{"compound": "LiCu2Ga", "space_group": "P6_3/mmc, #194", "system": "(10-16) surface", "method": "ML-r2SCAN", "surface energy γ [J/m^2]": 1.09}
{"compound": "TiP/AlGaN2(0001) interface", "method": "ML-r2SCAN", "specific interface energy γ_i [J/m^2]": 0.27}